Formula & Theory & Remark & Unrelaxed work of separation [J/m²] \\
\hline
PdZr on amorphous HfO2 & ML-r²SCAN & a learned potential made the glass & 3.15 \\
amorphous ZrO2/largely disordered Au3Zr interface & ML-r²SCAN & a learned potential made the glass & 2.73 \\
Zr3Tc on amorphous Al2O3 & ML-r²SCAN & a learned potential made the glass & 3.37 \\
amorphous ZrO2/CaLu interface & ML-r²SCAN & a learned potential made the glass & 4.10 \\
amorphous ZrO2/largely disordered TaY interface & ML-r²SCAN & a learned potential made the glass & 4.81 \\
amorphous Al2O3/PtSb interface & ML-r²SCAN & a learned potential made the glass & 0.17 \\
amorphous SiO2/OsPb interface & ML-r²SCAN & a learned potential made the glass & 0.07 \\
amorphous Al2O3/largely disordered Pb3Ir interface, with 4.5 O/nm² at the interface & ML-r²SCAN & a learned potential made the glass & 1.65 \\
ZrPt on amorphous HfO2 & ML-r²SCAN & a learned potential made the glass & 3.28 \\
amorphous Al2O3/largely disordered Ni3Hf interface, with 4.5 O/nm² at the interface & ML-r²SCAN & a learned potential made the glass & 3.30 \\
amorphous Al2O3/largely disordered MgRu interface & ML-r²SCAN & a learned potential made the glass & 3.32 \\
amorphous ZrO2/AlW interface & ML-r²SCAN & a learned potential made the glass & 2.31 \\
Au3Mg on amorphous ZrO2 & ML-r²SCAN & a learned potential made the glass & 1.50 \\
crystalline Pd3Hf on amorphous Al2O3 with 7 O/nm² between them & ML-r²SCAN & a learned potential made the glass & 3.48 \\
amorphous Al2O3/RuBa interface & ML-r²SCAN & a learned potential made the glass & 1.78 \\
MoSr on amorphous ZrO2 & ML-r²SCAN & a learned potential made the glass & 2.81 \\
amorphous SiO2/Re3Hf interface & ML-r²SCAN & a learned potential made the glass & 2.36 \\
amorphous ZrO2/WZn interface & ML-r²SCAN & a learned potential made the glass & 1.28 \\
amorphous SiO2/Rh3Si interface & ML-r²SCAN & a learned potential made the glass & 0.51 \\
amorphous Al2O3/largely disordered WY interface & ML-r²SCAN & a learned potential made the glass & 4.21 \\
BaTi on amorphous SiO2 & ML-r²SCAN & a learned potential made the glass & 2.69 \\
WSi3 on amorphous ZrO2 with 2 O/nm² between them & ML-r²SCAN & a learned potential made the glass & 2.63 \\
amorphous Al2O3/Rh3Mo interface & ML-r²SCAN & a learned potential made the glass & 1.53 \\
amorphous Al2O3/HfNb interface, with 7 O/nm² at the interface & ML-r²SCAN & a learned potential made the glass & 2.60 \\
crystalline Ru3Hf on amorphous SiO2 & ML-r²SCAN & a learned potential made the glass & 2.03 \\
amorphous HfO2/Ag3Zr interface, with 4.5 O/nm² at the interface & ML-r²SCAN & a learned potential made the glass & 3.67 \\
amorphous SiO2/W3Ta interface & ML-r²SCAN & a learned potential made the glass & 2.15 \\
crystalline Nb3MoN4 on amorphous HfSiO4 with 7 O/nm² between them & ML-r²SCAN & a learned potential made the glass & 2.46 \\
Hf3Ir on amorphous ZrO2 with 2 O/nm² between them & ML-r²SCAN & a learned potential made the glass & 4.42 \\
amorphous SiO2/Dy3W interface & ML-r²SCAN & a learned potential made the glass & 3.08 \\
amorphous SiO2/crystalline Cu interface & ML-r²SCAN & a learned potential made the glass & 0.25 \\
amorphous Al2O3/largely disordered Zr3Pt interface & ML-r²SCAN & a learned potential made the glass & 3.88 \\